Approximate values: calculated results with some random noise added.

Here the shift in band alignment of InAs with respect to GaSb for the InAs/GaSb(001) heterojunction with an interfacial Al_Ga defect (0.66×10¹⁴ cm⁻²) is given by approximate DFT-r2SCAN as about 0.01 eV.
We consider the Si/Si0.75Ge0.25(001) heterostructure with C replacing an interfacial Ge or Si atom (1.66×10¹⁴ cm⁻²) (remark: the alloy is an ordered stand-in), for which the approximate DFT-HSE06 change in the band-edge discontinuities (silicon minus Si0.75Ge0.25) is -0.04 eV.
Note on B_Ga or B_In at the In0.25Ga0.75As/GaAs(001) interface (0.78×10¹⁴ cm⁻²): shift in band alignment of In0.25Ga0.75As with respect to GaAs with approximate DFT-r2SCAN is 0.00 eV.
Property: change in the band-edge discontinuities (germanium minus Si0.25Ge0.75); system: Ge on (001)-oriented Si0.25Ge0.75 with Sn occupying Ge or Si lattice sites at the interface (1.59×10¹⁴ cm⁻²) (remark: the alloy is an ordered stand-in); approximate DFT-r2SCAN value: 0.01 eV.
For reference, the approximate DFT-r2SCAN shift in band alignment of In0.5Al0.5As with respect to InP for Sc_Al or Sc_In at the In0.5Al0.5As/InP(001) interface (1.43×10¹⁴ cm⁻²) is about 0.0 eV.
When the AlAs/GaAs(001) heterojunction with an interfacial Bi_As defect (0.78×10¹⁴ cm⁻²) is treated with approximate DFT-r2SCAN, the shift in band alignment of AlAs with respect to GaAs is about 0.0 eV.
Here the change in ΔEv and ΔEc (Si0.5Ge0.5 − Si) for C in place of Ge or Si at the interface of Si0.5Ge0.5 on Si(110) (0.6×10¹⁴ per cm²) (remark: the alloy is an ordered stand-in) is given by approximate DFT-r2SCAN as 0.03 eV.
With approximate DFT-r2SCAN, the change in the band-edge discontinuities (germanium minus Si0.25Ge0.75) for Pb in place of Ge or Si at the interface of Ge on Si0.25Ge0.75(001) (1.59×10¹⁴ per cm²) (remark: the alloy is an ordered stand-in) is about 0.01 eV.
The table lists the approximate DFT-HSE06 change in ΔEv and ΔEc (Si0.75Ge0.25 − Si) for lead substituted for germanium or silicon at the interface of Si0.75Ge0.25 grown on Si(001) (1.69×10¹⁴ cm⁻²) (remark: the alloy is an ordered stand-in) as 0.0 eV.
Property: shift in band alignment of Al0.25Ga0.75N with respect to GaN; system: B_Al or B_Ga at the Al0.25Ga0.75N/GaN(0001) interface (0.71×10¹⁴ cm⁻²); approximate DFT-r2SCAN value: 0.02 eV.
The change in ΔEv and ΔEc (Si0.75Ge0.25 − Si) for nitrogen substituted for germanium or silicon at the interface of Si0.75Ge0.25 grown on Si(001) (1.69×10¹⁴ cm⁻²) (remark: another sort of site lies lower; the alloy is an ordered stand-in; a nearly equal site gives another shift), according to approximate DFT-r2SCAN, is 0.04 eV.
The shift in band alignment of In0.5Al0.5As with respect to In0.5Ga0.5As obtained with approximate DFT-r2SCAN for P in place of As at the interface of In0.5Al0.5As on In0.5Ga0.5As(001) (0.72×10¹⁴ per cm²) is about 0.00 eV.
The change in the band-edge discontinuities (silicon minus Si0.75Ge0.25) for the Si/Si0.75Ge0.25(001) heterostructure with C replacing an interfacial Ge or Si atom (1.66×10¹⁴ cm⁻²) (remark: the alloy is an ordered stand-in), according to approximate DFT-r2SCAN, is about 0.01 eV.
According to approximate DFT-r2SCAN, the shift in band alignment of In0.25Ga0.75As with respect to GaAs for Bi in place of As at the interface of In0.25Ga0.75As on GaAs(001) (0.78×10¹⁴ per cm²) equals about 0.0 eV.
